Estimated by a model fitted to DFT

{"formula": "Nb3B2 (100) on top of Ti2O (01-11)", "xc": "estimated r2SCAN+rVV10", "work of separation [J/m²]": 3.7}
{"formula": "Ru (10-10) on top of Nb5B6 (010)", "xc": "estimated r2SCAN+rVV10", "work of separation [J/m²]": 5.55}
{"formula": "Pt6Si5 (001) on top of PdSe2 (001)", "xc": "estimated r2SCAN+rVV10", "remark": "this method failed a lab check: work of separation", "work of separation [J/m²]": 1.1}
{"formula": "BaSnO3 (100) on top of MgGeAs2 (001)", "xc": "estimated r2SCAN+rVV10", "work of separation [J/m²]": 1.77}
{"formula": "Ba (110)/baryte-type BaSO4 (100) interface", "xc": "estimated r2SCAN+rVV10", "remark": "this method failed a lab check: a work of adhesion's change between two substrates", "work of separation [J/m²]": 0.9}
{"formula": "TiSi2 (111) (Fddd) on top of Sm (0001)", "xc": "estimated r2SCAN+rVV10", "work of separation [J/m²]": 2.67}
{"formula": "Mo2C (101) on top of Co2MnSi (111)", "xc": "estimated r2SCAN+rVV10", "work of separation [J/m²]": 4.81}
{"formula": "P63/mmc Tb(0001) on Fddd RuAl2(001)", "xc": "estimated r2SCAN+rVV10", "remark": "this method failed a lab check: work of separation", "work of separation [J/m²]": 3.08}